ML estimates for possibly hypothetical materials

Compound  Symmetry  Functional  Estimated spin-orbit-corrected direct band-gap energy [eV]
SnZrO3  Cm  ML-HSE  3.19
RbK2AlAs2  Ibam, no. 72  ML-r²SCAN+rVV10  1.11
SnSeS  Cm  ML-r²SCAN+rVV10  1.29
Rb5Na3TeAs2S8  P-1, no. 2  ML-r²SCAN+rVV10  1.89
Br2Ca  C2  ML-r²SCAN+rVV10  5.01
CdLa2Cl8  C2/m, no. 12  ML-HSE  5.14
C19H16AuBrN2  Cc, no. 9  ML-r²SCAN+rVV10  2.86
Rb2Ag2TiSe4  P3m1, no. 156  ML-r²SCAN+rVV10  1.78
Sr2AcLaB2S8  P2_1/m, no. 11  ML-HSE  3.09
Tl2HfO3  Pnma, no. 62  ML-HSE  2.62
TlIr(SO4)2  P-3m1, no. 164  ML-r²SCAN  2.32
Fr6AlGa2Ag3P6  Ibam  ML-r²SCAN+rVV10  1.18
Rb2KScBr6  Fm-3m, no. 225  ML-r²SCAN+rVV10  3.70
Ca3Ce2ThN6  C2/m, no. 12  ML-HSE  2.23
Ga2V4S7  R3m  ML-r²SCAN+rVV10  0.55
KInGeSe3  C2/m, no. 12  ML-r²SCAN+rVV10  1.38